Neural-network predictions for known or invented materials:

[ML-r2SCAN with HSE06's shift] non-crystalline AlSbTe (atomic ratio Al:Sb:Te = 14:36:50) (remark: a learned potential made the glass; this method failed a lab check): predicted E_Tauc = 0.74 eV
[ML-r2SCAN+rVV10] (132)-oriented Si2SnTeS2 surface [Imm2]: valence band maximum below the vacuum level = 5.05 eV
[ML-r2SCAN+rVV10] non-crystalline In14.6Si13.1Y9.7O62.6 (remark: a learned potential made the glass): energy of formation from the elements = -2.77 eV atom⁻¹
[ML-RPBE] MgO [Fm-3m], (311) surface: E_ads(H) from RPBE = 0.87 eV
[an ML model of a dielectric-dependent hybrid with spin–orbit coupling] KNbO3/KTaxNb1−xO3 (x = 0.75) heterojunction (substrate: KTaO3(001)) (remark: this method failed a lab check): ΔEc (KTa0.75Nb0.25O3 relative to KNbO3) = 0.42 eV
[ML-r2SCAN+U] K8MnO6 [R-3]: mh* = 19.0 m_0
[ML-r2SCAN with HSE06 band edges] TlTaS3 [Pnma], Cl_S, at the allowed chemical potentials that minimize its formation energy (remark: further charges may be stable): formation energy with the Fermi level at midgap = -0.25 eV
[ML-HSE] (30-1)-oriented Ba2PbTiO6 surface [Cm], from the bulk band edges: valence band maximum below the vacuum level = 6.79 eV